| Formula | Space group | System | Functional | Remark | Result |
|---|---|---|---|---|---|
| Cu₂Si₂S₅ | #12 | - | ML-r²SCAN+U | - | predicted E_gap 1.51 eV |
| largely disordered Zr3Tc on amorphous HfO2 | - | - | ML-DFT-r2SCAN | a learned potential made the glass | unrelaxed work of separation 3.82 J m-2 |
| Pm-3m ZrRu(110) on F-43m ZnSe(100) | - | - | ML-r²SCAN+rVV10 with HSE06 band edges | this method failed a lab check | Schottky barrier Φn 1.11 eV |
| amorphous As18Ge22Sb14Te36Se10 | - | - | ML-r²SCAN+D3 | a learned potential made the glass | form. energy 0.03 eV per atom |
| CuI₂·2H₂O | #53 | - | ML-DFT-HSE06 | - | predicted E_gap 2.22 eV |
| CuHgSbSe3 | P213 | (110) surface | an ML model of the study of adsorption in HSE06+D4 (starting from r²SCAN's structures) | - | E_ads(H) from HSE06+D4 0.44 eV |
| MgSc₂Al₂HgSe₈ | #227 | - | ML-r²SCAN and r²SCAN+rVV10 | - | electronic dielectric constant 7.69 |
| Mg₂Cu₆P₅ | #139 | - | ML-DFT-r2SCAN | - | intrinsic resistivity at 300 K 32.4 μΩ cm |
| CoRu₆Ga | #123 | - | ML-DFT-r2SCAN | - | compression modulus 265 GPa |
| BaZrO3 | Pnma | (001) surface | ML-BEEF-vdW, on RPBE's structures | - | H adsorption energy (BEEF-vdW) 0.89 eV |
| OsInSb | #129 | - | ML-DFT-HSE06 | - | predicted E_gap 0.00 eV |
| In₄GaRu₂I₁₅ | #6 | - | ML-r²SCAN+rVV10 | - | electron effective mass m* 2.04 mₑ |
| Bi(0001) coating on Li₂O(111) (antifluorite structure) | - | - | ML-r²SCAN+rVV10 with HSE06 band edges | - | Schottky barrier Φn 5.28 eV |
| CsHS₂O₇ | #2 | - | ML-DFT-r2SCAN | - | static dielectric constant ε0 5.22 |
| Cu₂PtAl | #123 | - | ML-DFT-r2SCAN | - | modulus of rigidity (G) 65 GPa |
| YCuTe₂ | #62 | - | ML-r²SCAN+rVV10 | - | effective mass of a hole (m*h) 0.49 mₑ |